Values estimated by a neural network for known or invented materials (not first-principles results):

Calculations on orthorhombic TlClO4 in Pnma with ML-r2SCAN meta-GGA yield a mean κ_lat at 300 K with no phonon–isotope scattering (r2SCAN phonon BTE) of 0.58 W/m-K.
Calculations on PbZr0.25Sn0.75O3/SrZr0.25Ti0.75O3 on LaScO3(001) with an ML model of a dielectric-dependent hybrid with spin–orbit coupling (remark: this method failed a lab check) yield a conduction band offset (SrZr0.25Ti0.75O3 relative to PbZr0.25Sn0.75O3) of -0.37 eV.
Calculations on substitutional Na on the Hg site in monoclinic mercury niobium oxide (Hg2Nb2O7) in C2/c with an ML model of the study of a defect (r2SCAN, against HSE06's band edges) (remark: further charges may be stable) yield a defect formation energy at mid-gap under the most favorable growth conditions of 0.49 eV.
With ML-r2SCAN with HSE06's shift, we obtain for melt-quenched amorphous zirconium yttrium titanium oxide (Y/(Zr+Y+Ti) = 0.38, Ti/(Zr+Y+Ti) = 0.19) (remark: a learned potential made the glass; this method failed a lab check) a predicted optical band gap (Tauc) of 4.51 eV.
With ML-r2SCAN meta-GGA, we obtain for a neutral B vacancy in KSc4B4O2N in P-3 (B-rich) a defect formation energy of 2.33 eV.
With ML-r2SCAN+rVV10, we obtain for BL CdSO3(H2O) (remark: this method failed a lab check) a separation energy per unit area of 0.349 J m-2.
Calculations on trigonal ZnS2O6Br2 in P-3 with ML-HSE06 hybrid DFT yield a predicted electronic band gap of 4.99 eV.
Calculations on an isolated Y impurity in bcc Ta with ML-r2SCAN meta-GGA yield a heat of solution ΔH_sol from the pure element of 2.10 eV.
Calculations on the NbAs (103) [I4_1md]/AlN (10-10) [P6_3mc] interface with ML-r2SCAN+rVV10 (remark: this method failed a lab check) yield a work of separation per unit area of 1.43 J m-2.
With ML-r2SCAN meta-GGA, we obtain for CuSbNb6 in Fm-3m a formation enthalpy of -0.05 eV per atom.
Calculations on trigonal La-Y-Mg-Co compound La3YMgCo3(01-13) surface in P-3m1 with ML-r2SCAN meta-GGA yield a r²SCAN adsorption energy of H of -0.86 eV.
With ML-HSE06 hybrid DFT, we obtain for rhombohedral manganese nickel oxide (MnNiO3) in R-3 an ε∞ of 6.63.
Calculations on rhombohedral Mg-Mn-Al compound Mg2Mn3Al in R-3m with ML-r2SCAN meta-GGA yield a bulk modulus B of 63 GPa.
Calculations on Pd(001) on Nb-ended NbB2(0001) (aluminium diboride structure) with ML-r2SCAN+rVV10 (remark: this method failed a lab check) yield an interface separation energy of 5.57 J m-2.
Calculations on the neutral Mo vacancy in hexagonal molybdenum sulfide (Mo15S19) in P6_3/m (Mo-rich) with ML-r2SCAN meta-GGA yield a defect formation energy of 2.35 eV.
With ML-r2SCAN meta-GGA, we obtain for the Yb3Si5–ZnO (10-10) interface a specific interface energy γi of -2.18 J m-2.
With ML-r2SCAN meta-GGA, we obtain for the neutral O vacancy in tetragonal sodium nickel oxide (Na2Ni3O5) in I4/mmm (O-rich) a defect formation energy of 1.95 eV.
Calculations on the graphite/1L α-In2Se3 (octahedral In down) contact with ML-r2SCAN+rVV10 yield a work of adhesion W_adh for rigid separation of 0.32 J m-2.
Calculations on tetragonal TaCdPN4 in P-4 with ML-HSE06 hybrid DFT yield a predicted electronic band gap of 3.61 eV.
Calculations on orthorhombic Ti2SiPt5(021) surface in Ibam with ML-r2SCAN meta-GGA yield a specific surface energy of 1.80 J m-2.
Calculations on orthorhombic KCu(CO3)I in Pmc2_1 with ML-r2SCAN meta-GGA yield a hole effective mass mh* of 1.13 mₑ.
With ML-HSE06 hybrid DFT, we obtain for H30C30S3O4 in Ama2 a predicted electronic band gap of 3.14 eV.
With ML-r2SCAN with hybrid band edges, we obtain for a-Si0.7Ti0.3S2 in contact with SiGe3 (remark: a learned potential made the glass; this method failed a lab check) an electron barrier height of 1.54 eV.
With ML-r2SCAN on a learned potential's paths, we obtain for vanadium vacancy (Vac_{V}) diffusion in triclinic potassium calcium vanadium oxide (K2CaV2O7) in P-1 (ion charge: 2, path: the easiest) a barrier height for migration of 1.57 eV.